Every entry in this file is a machine-learned estimate of what the listed functional would return, not a calculated or measured result. Some random noise has been added.

In the ML-estimated r²SCAN description of an interface holding 6.5e14 fluorine atoms per square centimetre between Sn(100) and PtSi(210) (remark: not checked against measurements), the work of separation (relaxed separated slabs minus the joined interface, per unit area, with the impurity on its preferred side) is 0.5 J/m2.
In the case of the manganese-tellurium pair (Mn_Sc–Te_O) in cubic scandia (#206), the complex binding energy (isolated defects minus complex) for neutral pair from neutral constituents from ML-estimated HSE06 is 1.4 eV.
For a carbon–zinc defect pair (C(i)–Zn(i)) in diamond-cubic germanium (No. 227), the complex binding energy (> 0 is attractive) for neutral pair from neutral constituents expected from ML-estimated HSE06 is about 1.64 eV.
What does ML-estimated HSE06 give for the pair binding energy (positive means attraction) for neutral pair from neutral constituents of a pair made of the platinum interstitial and the cobalt interstitial (Pt$_{\mathrm{i}}$–Co$_{\mathrm{i}}$) in zincblende SiGe (ordered alloy)? 1.12 eV.
